Within ML-r2SCAN, Sc2CH2(10-11) surface (space group P-3m1) is found to have a workfunction of 3.7 eV.

Within ML-r2SCAN, Os2SnTb2(10-1) surface (space group C2/c) is found to have a workfunction of 3.6 eV.

Within ML-r2SCAN, Cu7Se4 (space group Cmm2) is found to have a G of 21 GPa.

SrZrBe7B9N7O13 (space group R3m) was studied in ML-r2SCAN, where its G equals 140 GPa.

Within ML-HSE06 with spin–orbit coupling, the In0.125Ga0.875As0.1875Sb0.8125–MgSe0.75Te0.25 heterointerface on GaSb(001) (remark: this method failed a lab check) is found to have a ΔEc (MgSe0.75Te0.25 relative to In0.125Ga0.875As0.1875Sb0.8125) of 0.7 eV.

a TiNi2Ga contact on CdS(0001) was studied in ML-r²SCAN with HSE06 band edges (remark: this method failed a lab check), where its n-type SBH equals -0.2 eV.

the Ca3PN(110)/WSe2(0001) heterojunction, lattice match 2 was studied in ML-r²SCAN+rVV10 with HSE06 band edges, where its ΔEv (Ca3PN relative to WSe2) equals 1.1 eV.

Within ML-HSE06+D3, IO2SbSn (space group I4mm) is found to have a predicted electronic band gap of 1.6 eV.

Within ML-r²SCAN+U, Mn3(AsO4)2 (manganese(II) arsenate) (space group P-1) (at 300 K) is found to have a lattice contribution to thermal conductivity in the isotopically pure limit of 1.8 W/(m K).

A dilute Fe solute in Ti (titanium) (space group P63/mmc) was studied in ML-r2SCAN, where its solution energy relative to the elemental solute equals 0.6 eV.

Within ML-r2SCAN, a Rh2Si contact on ZnS(110) is found to have an interface energy of 1.4 J/m2.

Within ML-HSE06, a V_P center in AsPSnZn (space group I212121) (remark: further charges may be stable) is found to have a (0/−1) thermodynamic transition level above the valence band edge of 0.7 eV.

the TiNb3O6(11-20)/CuInS2(110) heterojunction was studied in ML-r²SCAN+rVV10 with HSE06 band edges, where its ΔEv (TiNb3O6 relative to CuInS2) equals -0.1 eV.

Within ML-r2SCAN, CaKO7SbU (space group P21/m) is found to have a direction-averaged phonon thermal conductivity of the isotopically pure crystal at room temperature from the Boltzmann transport equation with r2SCAN of 1.9 W/(m K).

Within ML-r2SCAN, InMg4Zn3(110) surface (space group P4/mmm) is found to have a workfunction of 3.9 eV.

Within ML-r²SCAN+rVV10, amorphous Se-La-Te-In (24 at.% La, 24 at.% Te and 17 at.% In, balance Se) (remark: a learned potential made the glass) is found to have an E of 36 GPa.

amorphous Ge37Se27Si4As19S13 was studied in an ML model of a learned potential, where its density equals 4.3 g/cm3.

Ba3O10SrTc2 (space group P2/m) was studied in ML-r2SCAN, where its predicted electronic band gap equals 0.0 eV.

the Hg0.4375Cd0.5625Te–HgTe heterointerface on CdTe(110) was studied in ML-HSE06 with spin–orbit coupling (remark: this method failed a lab check), where its ΔEv (Hg0.4375Cd0.5625Te relative to HgTe) equals -0.2 eV.

amorphous Ge67Fe33 oxide was studied in ML-r2SCAN (remark: a learned potential made the glass), where its predicted band gap (tail states included) equals 3.2 eV.

Within ML-r²SCAN+rVV10 with HSE06 band edges, the Al(111)/CuGaS2(101) interface (remark: this method failed a lab check) is found to have an n-type SBH of 1.0 eV.

amorphous Se-Te-Ge-As (21 at.% Te, 14 at.% Ge and 4 at.% As, balance Se) was studied in ML-r2SCAN (remark: a learned potential made the glass), where its εs equals 13.

Ru(0001) on KMgF3(110) (cubic perovskite structure) was studied in ML-r²SCAN+rVV10 (remark: this method failed a lab check), where its work of separation equals 0.7 J/m2.

A C_S center in B2S6Sr3 (space group C2/c) (in the growth that favours it most) was studied in ML-r²SCAN with HSE06 band edges (remark: further charges may be stable), where its defect formation energy at mid-gap equals 4.9 eV.

1L α-In2Se3 (tetrahedral In down) on a Rh(100) electrode was studied in ML-r²SCAN+rVV10 with HSE06 band edges (remark: this method failed a lab check), where its n-type SBH equals 0.1 eV.

the ErAs(100)/MoO3(100) interface was studied in ML-r²SCAN+rVV10 with HSE06 band edges (remark: this method failed a lab check; 4f levels left out), where its n-type SBH equals 0.3 eV.

A V_N center in AlBeGaN4Si (space group I-4) was studied in ML-r²SCAN with HSE06 band edges (remark: further charges may be stable), where its (0/−1) thermodynamic transition level above the valence band edge equals 4.4 eV.

Cl2F2MnRb2(105) surface (space group I4/mmm) was studied in ML-r²SCAN+U, where its γ_surf equals 0.3 J/m2.

Within ML-r²SCAN and PBEsol+U, AsBaFZn (space group P4/nmm) is found to have a high-frequency relative permittivity of 8.

Within ML-r²SCAN+rVV10 with HSE06 band edges, the Sn(100)/Ca-terminated CaTiO3(010) (orthorhombic perovskite type) interface is found to have an n-type SBH of 0.8 eV.

the GaAs0.8125P0.1875–In0.125Al0.1875Ga0.6875As0.5625Sb0.4375 heterointerface on InP(001) was studied in ML-HSE06 with spin–orbit coupling (remark: this method failed a lab check), where its ΔEv (GaAs0.8125P0.1875 relative to In0.125Al0.1875Ga0.6875As0.5625Sb0.4375) equals -0.1 eV.

amorphous magnesium scandium silicon oxide (Mg0.42Sc0.4Si0.18O1.38) was studied in an ML model of a learned potential, where its density equals 3.3 g/cm3.